# Predictions of a model fitted to DFT for known or invented materials

ML-r²SCAN+rVV10 with HSE06 band edges gives the orthorhombic AlInN2(100) [wurtzite (11-20)]/cubic GaAs(100) heterointerface a valence band lineup (AlInN2 measured from GaAs) of -1.1 eV.
ML-r²SCAN gives orthorhombic BaMg2AgAu (space group Fmm2) (remark: without LO-TO splitting) a maximum zone-center phonon frequency (no LO-TO splitting) of 229 cm⁻¹.
ML-r²SCAN+rVV10 with HSE06 band edges predicts that a Te(i) center in trigonal ordered Ba2MnTe1.5Se1.5 (space group P-3m1) (remark: further charges may be stable) has an E(+/0) - E_VBM of 0.4 eV.
ML-r²SCAN+rVV10 gives the (10-12) face of trigonal Cs3CdHg2Br9 (space group P31m) (from the bulk band edges) an E_vac − E_VBM of 6.4 eV.
ML-r²SCAN gives ErCoNi (space group Pnma) a rigidity modulus of 40 GPa.
ML-r²SCAN predicts that monoclinic Sr2SnZrS6 (space group C2/m) has an effective mass (holes) of 0.9 m_e.
ML-r²SCAN predicts that a V(S)⁰ center in orthorhombic NaInSiS4 (space group Pnma) (S-rich) has an E_f of 2.4 eV.
ML-r²SCAN predicts that crystalline Sc3Hf on a ZrO2 substrate (remark: a learned potential made the glass) has an unrelaxed work of adhesion of 5.1 J/m2.
ML-r²SCAN gives monoclinic Hf3TiNb2ZnO14 (space group Cm) a rigidity modulus of 71 GPa.
ML-r²SCAN gives the (10-16) face of hexagonal PrTh10FeAs6C4 (space group P63/mcm) a WF of 3.1 eV.
ML-r²SCAN+rVV10 predicts that Fm-3m Al(111) on Pn-3m Ag2O(110) (remark: this method failed a lab check) has a W_sep of 3.9 J/m2.
ML-r²SCAN gives Nb3Pt on InGaP2(001) an interfacial energy per unit area (γ_int) of 0.2 J/m2.
ML-r²SCAN gives amorphous SiO2/HfO2 with a mixed-oxide dipole layer (75% Sn, 25% Eu) (remark: a learned potential made the glass; this method failed a lab check; the HfO2 is largely crystalline) a ΔVt of -0.12 V.
ML-r²SCAN and HSE06 gives orthorhombic Eu(AsH4)2 (space group Pbcn) a high-frequency relative permittivity of 3.6.
ML-HSE06 + SOC predicts that the Ga0.125Al0.875Sb/Ga0.375Al0.625Sb heterojunction, strained to InP (001) (remark: this method failed a lab check) has a valence band lineup (Al0.875Ga0.125Sb measured from Al0.625Ga0.375Sb) of -0.1 eV.
ML-r²SCAN predicts that the (100) surface of Sr2CoMoO6 (space group Fm-3m) has a γ_surf of 1.2 J/m2.
ML-r²SCAN+rVV10 gives 2L-Ti3Se2 (remark: this method failed a lab check) a work of separation W_sep of 0.46 J/m2.
ML-r²SCAN predicts that the TaIr–AlAs(110) interface has an interfacial energy per unit area (γ_int) of 1.2 J/m2.
ML-r²SCAN+rVV10 with HSE06 band edges gives the tetragonal CuGaSe2(110)/hexagonal Ba4Ta2O9(10-10) heterointerface a valence band lineup (CuGaSe2 measured from Ba4Ta2O9) of 1.3 eV.
ML-r²SCAN gives hexagonal KSn2 (space group P63/mmc) an intraband plasma frequency of 5.2 eV.
ML-r²SCAN predicts that a-B20.7Si20.7O30.4N28.1 (remark: a learned potential made the glass) has a static dielectric constant of 4.9.
ML-HSE06 predicts that trigonal Pb4MgSeS4 (space group P3m1) has a predicted energy gap of 1.3 eV.
ML-HSE06 with spin-orbit coupling where it matters, averaged at 300 K, over all directions predicts that ZnAlAsS (space group R3m) has an average effective mass of holes with the HSE06 hybrid functional of 0.5 m_e.
ML-r²SCAN gives K6Ca8Be3Si5Te4S12 (space group I-42m) a CBM effective mass of 0.6 m_e.